Estimates for ideal, clean interfaces

At the surrogate r²SCAN+rVV10 level, tetragonal MoO2(101)/hexagonal LaGa2(0001) shows a work of separation of 2.9 J m⁻².
At the surrogate r²SCAN+rVV10 level, cubic PdCu3(110)/tetragonal Pd4S(100) shows a work of separation of 3.4 J m⁻².
According to surrogate r²SCAN+rVV10, tetragonal TiAl3(101)/monoclinic Pt3Si(11-1) has a work of separation of 4 J m⁻².
At the surrogate r²SCAN+rVV10 level, cubic LaCd(100)/tetragonal CuMnAs(100) shows a work of separation of 2.3 J m⁻².
According to surrogate r²SCAN+rVV10, cubic Fe(110)/orthorhombic Pd2B(101) has a work of separation of 4.2 J m⁻².
At the surrogate r²SCAN+rVV10 level, tetragonal AgGaSe2(101)/rhombohedral CuGaO2(01-12) shows a work of separation of 0.9 J m⁻².
At the surrogate r²SCAN+rVV10 level, cubic V3Sb(100)/orthorhombic Sr2Si(100) (remark: this method failed a lab check: work of separation) shows a work of separation of 1.6 J m⁻².
At the surrogate r²SCAN+rVV10 level, orthorhombic Sr2Ge(001)/monoclinic BiVO4(110) shows a work of separation of 1.6 J m⁻².
At the surrogate r²SCAN+rVV10 level, cubic Ag3PO4(100)/tetragonal BaO2(001) shows a work of separation of 0.6 J m⁻².
At the surrogate r²SCAN+rVV10 level, Fd-3m SrPd2(110) on I4mm Pb2ZrTiO6(110) [perovskite (100)] (remark: this method failed a lab check: work of separation) shows a work of separation of 1.4 J m⁻².
At the surrogate r²SCAN+rVV10 level, tetragonal TaTe4(100)/orthorhombic PtO2(010) (remark: this method failed a lab check: work of separation) shows a work of separation of 1 J m⁻².
According to surrogate r²SCAN+rVV10, Ru(0001) on NbSi2(0001) (C40 structure) (remark: this method has passed no lab check, and failed one on pairs that react) has a work of separation of 4.8 J m⁻².
At the surrogate r²SCAN+rVV10 level, cubic CoSi(100)/hexagonal Ru(10-10) shows a work of separation of 4.5 J m⁻².
According to surrogate r²SCAN+rVV10, Pnma PtSi(101) on Pbcn V2C(010) has a work of separation of 3.8 J m⁻².
According to surrogate r²SCAN+rVV10, ε-GaSe(0001)/tetragonal MnF2(100) has a work of separation of 0.2 J m⁻².
At the surrogate r²SCAN+rVV10 level, cubic MgRh2O4(110)/cubic SrZrO3(110) shows a work of separation of 3 J m⁻².
At the surrogate r²SCAN+rVV10 level, fcc Cu(100)/orthorhombic GeSe(100) (remark: this method failed a lab check: work of separation) shows a work of separation of 1.3 J m⁻².
At the surrogate r²SCAN+rVV10 level, P-3m1 PtSe2(0001) on P-6m2 ZrTe(11-20) shows a work of separation of 1 J m⁻².
At the surrogate r²SCAN+rVV10 level, CrB-type TaB(010)/α-Ta(100) shows a work of separation of 7.2 J m⁻².
According to surrogate r²SCAN+rVV10, Pd(001) on Li3PO4(110) (lithiophosphate structure) (remark: this method failed a lab check: a work of adhesion's change between two substrates) has a work of separation of 0.6 J m⁻².
At the surrogate r²SCAN+rVV10 level, P63/m LaBr3(10-10) on R-3c InF3(01-12) shows a work of separation of 0.5 J m⁻².
According to surrogate r²SCAN+rVV10, Mg(0001) on TiSi2(010) (C54 structure) (remark: this method has passed no lab check, and failed one on pairs that react) has a work of separation of 1.7 J m⁻².
According to surrogate r²SCAN+rVV10, hexagonal HfB2(10-11)/tetragonal Ba2PbO4(001) (remark: this method failed a lab check: work of separation) has a work of separation of 1.8 J m⁻².
According to surrogate r²SCAN+rVV10, α-Ta(100)/orthorhombic CaAg(111) has a work of separation of 2.1 J m⁻².